Estimated by a model fitted to DFT

Calculations on B27-TiB(001) with a bcc Ra(110) overlayer with ML-estimated r²SCAN+rVV10 yield a work of separation of 1.65 J/m².